Estimated by a model fitted to DFT

Task: estimate the ML-r2SCAN result for Bi on the Ta site paired with a Ta vacancy in TaN (P-6m2) (WC-type).
Answer: migration barrier 4.08 eV

Task: estimate the estimated r2SCAN result for Pd on interstitial sites [0] in polar orthorhombic HfO2.
Answer: migration barrier 1.18 eV